A fitted model's guesses (not calculations)

ML-r2SCANh run on LaGa7O12 (space group P-1) finished: formation energy = -2.3 eV per atom
ML-r2SCAN+rVV10 run on CoNi (space group P4/nmm), (001) surface finished: specific surface energy = 2.8 J/m²
ML-r2SCAN+rVV10 run on LuCuHf (space group P4_12_12, no. 92), (110) surface finished: work function φ = 3.5 eV
ML-r2SCAN+rVV10 with HSE06 band edges run on monolayer WSSe (S side down) on Td-WTe2 (remark: this method failed a lab check) finished: Schottky barrier height for electrons = 0.6 eV